These calculated values have been blurred a little, so none is exact

Ga replacing a Si atom paired with a vacant Si site in 4H-SiC in P63mc was studied in approximate HSE06 (remark: Ga_Si–v_Si(+1) can rearrange into a lower defect; Ga_Si–v_Si(0) can rearrange into a lower defect; Ga_Si–v_Si can rearrange into a lower defect; at or just beyond a band edge in HSE06), where its +1/0 level relative to the VBM equals 0.21 eV.

The nearest-neighbour configuration of Ta at a site normally held by Hf and F substituting for O in HfZrO4 in Pc (an ordered alloy) was studied in approximate HSE06 (remark: F_O–Ta_Hf(-6) may not be converged; some electrons of F_O–Ta_Hf(-6) may be the host's own), where its -2/-6 ionization level above the VBM equals 5.62 eV.

C on O's site next to Ti on Zr's site in monoclinic ZrO2 was studied in approximate HSE06 (remark: the host may rearrange around C_O–Ti_Zr(+6); C_O–Ti_Zr(+6) may not be converged), where its +6/+4 level below the conduction band minimum equals 2.71 eV.

Within approximate HSE06, Mg on the Hf sublattice next to Mg at a site normally held by Hf in monoclinic HfO2 (remark: the host may rearrange around Mg_Hf–Mg_Hf(-1)) is found to have a -1/-2 ionization level above the VBM of 1.99 eV.